crystal  symmetry  system  theory  result
Co₂Al₄GeSi  R3̄m, No. 166  (101̄1) slab  ML-DFT (r2SCAN)  r²SCAN adsorption energy of CH₃ 0.17 eV
K₂Cu₂GeS₄  P2/c, No. 13  (1 1 1) slab  an ML model of the study of adsorption in HSE06+D4 (starting from r2SCAN's structures)  HSE06+D4 adsorption energy of hydrogen 0.18 eV
CoPd₅Te₄ (cobalt palladium telluride)  C2, No. 5  (0 0 1) slab  ML-RPBE  Cl adsorption energy (RPBE) 0.01 eV
HfZrAgH₃ (hafnium zirconium silver hydride)  P4/nmm, No. 129  (0 0 1) slab  ML-RPBE  H adsorption energy (RPBE) -0.04 eV
intermetallic V₂Rh₃Ga₃  Immm, No. 71  (1 0 0) slab  ML-BEEF-vdW, on RPBE's structures  E_ads(Cl) from BEEF-vdW -1.63 eV
Hf₂Zr₅B₄N₄  R3m, No. 160  (112̄0) slab  ML-RPBE  adsorption energy of OH calculated with the RPBE functional -2.16 eV
Al₅SbSi₂Te₄  C2/m, No. 12  (1 1 0) slab  ML-DFT (r2SCAN)  r²SCAN ΔE_ads(H) -0.25 eV
intermetallic TbCuSn  P6̄2m, No. 189  (112̄1) slab  ML-RPBE  adsorption energy of OOH calculated with the RPBE functional 1.82 eV
intermetallic Hf₃Ti₂BeGa₁₈  Fmm2, No. 42  (0 1 2) slab  ML-DFT (r2SCAN)  r²SCAN ΔE_ads(H) -0.33 eV
Ni₃₅Sb₁₂TeOs₃Pd₆  P1, No. 1  (1 0 0) slab  ML-RPBE  O adsorption energy (RPBE) 0.93 eV
intermetallic NiCu₂Mg  P4/mmm, No. 123  (1 1 1) slab  an ML model of the study of adsorption in HSE06 (starting from r2SCAN's structures)  DFT-HSE06 adsorption energy of atomic oxygen 0.02 eV
intermetallic FeCo₄In  C2/m, No. 12  (3 1 0) slab  ML-RPBE  adsorption energy of OH calculated with the RPBE functional -0.19 eV